{"compound": "amorphous Ti60Al31Ta9 oxide", "method": "an ML model of a learned potential", "density [g/cm³]": 4.39}
{"compound": "(102)-oriented BaSm2NiS5 surface", "space_group": "I4/mcm, tetragonal", "method": "ML-r²SCAN", "remark": "4f levels left out", "ionization energy [eV]": 4.83}